Estimated by a model fitted to DFT

ML-estimated r²SCAN+rVV10 gives a film of FeGa$_{3}$ (001) on SrS (100) a work of separation (WoS) of 0.85 J/m^2.
ML-estimated r²SCAN+rVV10 gives a film of CuAl$_{2}$ (110) on Hf$_{3}$Al$_{3}$C$_{5}$ (0001) a work of separation (WoS) of 2.44 J/m^2.
ML-estimated r²SCAN+rVV10 predicts that a film of ScGe$_{2}$ (021) on TiS$_{3}$ (10$\bar{1}$) (remark: this method failed a lab check: work of separation) has a work of separation (WoS) of 0.68 J/m^2.
ML-estimated r²SCAN+rVV10 gives a film of TaN (10$\bar{1}$0) (P$\bar{6}$m2) on Mo (111) a work of separation (WoS) of 2.95 J/m^2.
ML-estimated r²SCAN+rVV10 predicts that P213 PdGa(100) on I4/mcm Zr2Si(001) has a work of separation (WoS) of 3.52 J/m^2.
ML-estimated r²SCAN+rVV10 gives a film of Zr$_{3}$Te (100) on ZnIn$_{2}$Se$_{4}$ (001) (remark: this method failed a lab check: work of separation) a work of separation (WoS) of 2.37 J/m^2.
ML-estimated r²SCAN+rVV10 gives a film of YH$_{2}$ (110) on FeAl$_{6}$ (001) a work of separation (WoS) of 1.9 J/m^2.
ML-estimated r²SCAN+rVV10 gives a film of ZrSiSe (001) on CaZn$_{2}$As$_{2}$ (10$\bar{1}$1) (remark: this method failed a lab check: work of separation) a work of separation (WoS) of 0.39 J/m^2.
ML-estimated r²SCAN+rVV10 predicts that a film of Cu$_{2}$HgSiTe$_{4}$ (103) on CuAlTe$_{2}$ (103) has a work of separation (WoS) of 0.94 J/m^2.
ML-estimated r²SCAN+rVV10 gives a film of NdAlO$_{3}$ (10$\bar{1}$4) on AlSb (110) a work of separation (WoS) of 1.2 J/m^2.
ML-estimated r²SCAN+rVV10 predicts that a film of Y$_{4}$C$_{5}$ (100) on ZrMo$_{2}$ (100) has a work of separation (WoS) of 2.42 J/m^2.
ML-estimated r²SCAN+rVV10 gives a film of V$_{8}$N (100) on LaCd (111) a work of separation (WoS) of 2.9 J/m^2.